# A fitted model's guesses for possibly hypothetical materials

| compound | space group | case | theory | diffusion barrier [eV] |
|---|---|---|---|---|
| sodium iodate (NaIO3) | Pnma | sodium vacancy hopping, ion charge: 2, path: the easiest | ML-r²SCAN on a learned potential's paths | 0.79 |
| Zr2S | P63/mmc | S migration by the interstitial mechanism, path: the easiest | ML-r²SCAN on a learned potential's paths | 1.99 |
| caesium arsenate (Cs3AsO4) | P-3m1 | cesium vacancy hopping, ion charge: 1, path: the easiest | ML-r²SCAN on a learned potential's paths | 0.41 |
| ordered AlSb0.25As0.75 | P-43m | interstitial aluminum (Al_i) diffusion, path: the easiest | ML-r²SCAN+rVV10 on a learned potential's paths | 0.82 |
| Mg2OS | I-42d | oxygen vacancy hopping, ion charge: -2, path: the easiest | ML-HSE06 on a learned potential's paths | 1.67 |
| LaHg | C2/m | Hg migration by the vacancy mechanism, path: the easiest | ML-r²SCAN on a learned potential's paths | 0.62 |
| V6CuNi14O30 | P1 | nickel vacancy hopping, ion charge: 3, path: the easiest | ML-HSE06 on a learned potential's paths | 1.19 |
| NiYAgS3 | Cmcm | silver vacancy hopping, ion charge: 1, path: the easiest | ML-HSE06 on a learned potential's paths | 0.40 |
| TiGe4Te5 | Cm | interstitial titanium (Ti_i) diffusion, ion charge: 1, path: the easiest | ML-r²SCAN+rVV10 on a learned potential's paths | 0.99 |
| ordered CaSe0.75S0.25 | P-43m | interstitial sulfur (S_i) diffusion, path: the easiest | ML-HSE06 on a learned potential's paths | 0.60 |
| ordered MnSn0.5Ge0.5 | Imm2 | manganese vacancy hopping, path: the easiest | ML-r²SCAN on a learned potential's paths | 0.84 |
| Li3SeS4 | Cm | lithium vacancy hopping, ion charge: 1, path: the easiest | ML-HSE06 on a learned potential's paths | 0.36 |
| dibarium germanate (Ba2GeO4) | Pnma | barium vacancy hopping, ion charge: 2, path: the easiest | ML-r²SCAN on a learned potential's paths | 1.40 |
| Ba2Pr3Cu4 | Immm | copper vacancy hopping, path: the easiest | ML-r²SCAN on a learned potential's paths | 0.81 |
| Si3O | P-4m2 | Si migration by the vacancy mechanism, path: the easiest | ML-r²SCAN on a learned potential's paths | 0.70 |
| Cr4CN3 | Pm-3m | N migration by the vacancy mechanism, path: the easiest | ML-r²SCAN on a learned potential's paths | 2.56 |
| MnV2O4 | I4_1/amd | oxygen vacancy hopping, ion charge: -2, path: the easiest | ML-HSE06 on a learned potential's paths | 0.86 |
| ordered Cu2Cd0.5Zn0.5SnS4 | P-42m | interstitial copper (Cu_i) diffusion, ion charge: 1, path: the easiest | ML-HSE06 on a learned potential's paths | 0.19 |
| CoTa8Se8 | Pnma | selenium vacancy hopping, path: the easiest | ML-r²SCAN on a learned potential's paths | 2.11 |
| WAl2 | P6_222 | aluminum vacancy hopping, path: the easiest | ML-r²SCAN on a learned potential's paths | 0.48 |
| K2SrU2O7 | I4/mmm | K migration by the vacancy mechanism, charge: 2, path: the easiest | ML-HSE06 on a learned potential's paths | 0.90 |
| LiMn2SbO6 | R3 | interstitial antimony (Sb_i) diffusion, ion charge: 2, path: the easiest | ML-r²SCAN+U on a learned potential's paths | 1.23 |
| ZnBe3Se4 | R3m | Se migration by the interstitial mechanism, path: the easiest | ML-r²SCAN on a learned potential's paths | 0.19 |
| Sm2O2(CN2) | P-3m1 | samarium vacancy hopping, ion charge: 3, path: the easiest | ML-r²SCAN on a learned potential's paths | 2.83 |